Within ML-r2SCAN+U, ZnVP2O7 in P21/c is found to have a formation energy per atom of -2.39 eV/atom.